Task: estimate the ML-r²SCAN result for Ni3PbC [Pm-3m].
Answer: bulk modulus K 183 GPa

Q: What does an ML model of a dielectric-dependent hybrid + SOC give for the LaScO3/LaLu0.25Al0.75O3 interface, (001) orientation, at the in-plane lattice constant of Ba0.5Sr0.5TiO3 (remark: this method failed a lab check)?
A: The electron barrier from the first layer into the second layer is 0.0 eV.

Q: What does an ML model of a learned potential give for glassy (SiO2)0.919(Sc2O3)0.081?
A: The density is 2.3 g/cm3.

Task: estimate the ML-HSE06 result for Nb on the Y site (Nb(Y)) in YNbO4 [P2/c] (remark: further charges may be stable).
Answer: (1+/0) level relative to the valence band maximum 3.9 eV